IrAs<sub>2</sub> [#14] by ML-r²SCAN -> highest polar longitudinal frequency 307 cm-1
Cu<sub>2</sub>GeI<sub>4</sub> [#166] by ML-r²SCAN and r²SCAN+rVV10 -> highest polar longitudinal frequency 178 cm-1